Wherever a method is named below, the value is a machine-learned estimate of what it would give, not a calculation or measurement. Some random noise has been added.

The entry for Mo substituting for Ga paired with one Pd atom in place of a host Ga atom at nearest-neighbour distance in zinc-blende GaSb records the ML-predicted HSE06 binding energy (neutral pair relative to its separate neutral parts, positive if bound) as about 0.77 eV.
In ML-predicted HSE06, the neutral binding energy (referenced to the two isolated neutral defects, positive if pairing is favoured) associated with a defect pair in InGaZnO4 (P2/m) with substitutional Cr on the Zn site next to Be substituting for Zn is about 0.9 eV.
Checked the ML-predicted HSE06 binding energy for an adsorbed Cu atom directly beside an adsorbed Ru atom in monolayer WSe2 (remark: all defects neutral) and got about 2.74 eV.
Applied to a pair of adjacent defects in bulk hexagonal BN comprising the F_N substitutional defect and one Au atom in place of a host B atom (remark: all defects neutral), ML-predicted HSE06 gives the binding energy as 7.5 eV.
The ML-predicted HSE06 functional places the pair binding strength (energy by which the neutral pair lies below its separate neutral constituents) for a vacant Sn site adjacent to one Pd atom in place of a host Sn atom in SnO2 at 0.95 eV.
For the nearest-neighbour pair of an interstitial Cu atom and an interstitial Fe atom in SrTiO3 (I4/mcm), we find the ML-predicted HSE06 binding energy (separated minus paired, all defects neutral) to be 0.7 eV.
Result for the F-on-Se substitution immediately neighbouring Si substituting for Zn in ZnSe (remark: all defects neutral), ML-predicted HSE06 level, pairwise binding energy: 1.8 eV.
In this work, the defect binding energy (pair and separate parts all uncharged, positive means bound) for the H_O substitutional defect and the Sc_i defect in adjacent positions in the Si2N2O (Cmc21) lattice at the ML-predicted HSE06 level is 1.8 eV.
Entry for a defect pair in AlAs with one Nb atom in place of a host Al atom next to interstitial Cl: ML-predicted HSE06 binding energy (separated minus paired, all defects neutral) = 2.24 eV.
Note on the B_i defect with one Br atom in place of a host Se atom as its nearest neighbour in bulk 2H-WSe2: binding energy (separated minus paired, all defects neutral) with ML-predicted HSE06 is 0.7 eV.
Note that the ML-predicted HSE06 pairing energy (isolated neutral defects minus neutral pair, positive if bound) for Sb substituting for O and an extra W atom between lattice sites on neighbouring sites in anatase TiO2 is 1.6 eV.
